Machine-learning estimates, not calculations

estimated HSE06 run on wurtzite GaN, Ag on Ga's site next to Ca on Ga's site finished: binding energy of the pair in charge state -2 = -0.18 eV
ML-estimated HSE06 run on 4H-SiC, interstitial Na next to one Ag atom in place of a host Si atom finished: energy gain upon Ag_Si(-3) + Na_i(+1) → Ag_Si–Na_i(-2) = 2 eV
estimated HSE06 run on rhombohedral LaAlO3 [R-3c], first-neighbour pair formed by Be substituting for La and an empty La lattice site finished: binding energy evaluated at the conduction band's bottom = -0.36 eV
ML-HSE06 run on θ-Al2O3, Cu interstitial beside interstitial Co finished: neutral binding energy = 1.6 eV
estimated HSE06 run on diamond, Be in place of one C atom paired with a Cu atom at an interstitial site finished: charge-conserving binding energy for Be_C(0) + Cu_i(+1) → Be_C–Cu_i(+1) = 2.66 eV
surrogate HSE06 run on hexagonal La2O3 [P-3m1], complex of C in place of one La atom and the La vacancy finished: energy lowering upon pairing, C_La(-5) + v_La(-3) → C_La–v_La(-8) = -1.48 eV
surrogate HSE06 run on alpha-quartz SiO2, Sr on Si's site next to interstitial Na finished: binding energy for E_F pinned at the conduction band's bottom = 0.68 eV
ML-estimated HSE06 run on h-BN, Fe on the B sublattice next to the P_N substitutional defect finished: complex binding energy, Fe_B(+1) + P_N(0) → Fe_B–P_N(+1) = 1.91 eV
ML-predicted HSE06 run on monoclinic HfO2 [P21/c], N occupying one O site in the first coordination shell of one Sc atom in place of a host Hf atom finished: fixed-charge binding energy for N_O(+4) + Sc_Hf(-1) → N_O–Sc_Hf(+3) = 1.47 eV
ML-estimated HSE06 run on β-Si3N4 [P63/m], substitutional Ti on the Si site with one Sn atom in place of a host Si atom as its nearest neighbour finished: binding energy (positive if they attract) (Sn_Si(0) + Ti_Si(0) → Sn_Si–Ti_Si(0)) = -0.02 eV
estimated HSE06 run on Hf0.5Zr0.5O2 in hafnia's polar orthorhombic form, with Hf and Zr in alternate (001) planes, Sr_Hf-W_Hf complex finished: binding energy at E_F = mid-gap = 0.94 eV
ML-HSE06 run on zinc-blende InP, Ag at a site normally held by In paired with Sn substituting for In at nearest-neighbour distance finished: binding energy for E_F pinned at the valence band's top = 0.13 eV
ML-HSE06 run on hafnon (HfSiO4), Fe_Hf-Fe_Si complex finished: charge-neutral pair binding energy = 0.65 eV
ML-predicted HSE06 run on monoclinic ZrO2, Ba_Zr-Ni_i pair finished: binding energy, neutral complex from neutral partners = 3.56 eV
ML-HSE06 run on 2H-WSe2, Mo_W-Ti_W pair finished: binding energy (positive if they attract) (Fermi level at the conduction band's bottom) = -0.19 eV
estimated HSE06 run on zinc-blende ZnTe, O_Te-Mn_i complex finished: pair binding energy (O_Te(0) + Mn_i(-1) → O_Te–Mn_i(-1)) = 0.4 eV
surrogate HSE06 run on bixbyite In2O3, extra H atom between lattice sites directly beside B substituting for In finished: complex binding energy for total charge +1 = 0.89 eV
ML-predicted HSE06 run on silicon, Bi in place of one Si atom paired with a Cu atom at an interstitial site finished: binding energy (positive if they attract) (between neutral defects) = 0.31 eV
ML-predicted HSE06 run on tungstenite (WS2) [P63/mmc], Ge on W's site next to P on S's site finished: binding energy when E_F lies at the conduction band's bottom = -1.09 eV
ML-HSE06 run on zinc-blende SiGe [F-43m], Fe at an interstitial site with C occupying one Si site as its nearest neighbour, an ordered alloy finished: charge-neutral pair binding energy = 0.07 eV
surrogate HSE06 run on bulk 2H-MoS2, complex of Ca on the Mo site and Zr on the Mo site finished: E_B (neutral) = 0.98 eV
estimated HSE06 run on Si2N2O [Cmc21], nearest-neighbour pair of B on the Si sublattice and Ti occupying one Si site finished: energy lowering upon pairing, B_Si(+1) + Ti_Si(0) → B_Si–Ti_Si(+1) = 0.43 eV
estimated HSE06 run on zinc-blende GaAs [F-43m], O_As-F_i pair finished: binding energy (positive if they attract) (Fermi level at the conduction band's bottom) = 0.58 eV
ML-estimated HSE06 run on rutile (TiO2), B occupying one Ti site next to Fe on the Ti sublattice finished: fixed-charge binding energy for B_Ti(-1) + Fe_Ti(0) → B_Ti–Fe_Ti(-1) = 0.19 eV